# A fitted model's guesses for real and hypothetical materials (not first-principles results)

ML-r2SCAN+U run on Ra4Mn2PtO10 [Cmce] finished: predicted band gap including spin-orbit coupling = 2.00 eV
ML-r2SCAN+rVV10 run on In4ZrTiSe10 [P1, No. 1] finished: magnetic moment per atom = 0.000 μB per atom
ML-r2SCAN + spin-orbit coupling run on BiGeF5 [Cm] finished: conduction-electron spin splitting = 148.7 meV
ML-r2SCAN meta-GGA run on BaCaTb2Lu2Te8 [P2_1, No. 4] finished: mean acoustic wave velocity = 2.01 km s⁻¹